Estimates for ideal, clean interfaces

Calculations on LiI(110)/LaInO3(100) with ML-estimated r2SCAN+rVV10 yield an ideal work of separation (W_sep) of 1.11 J/m².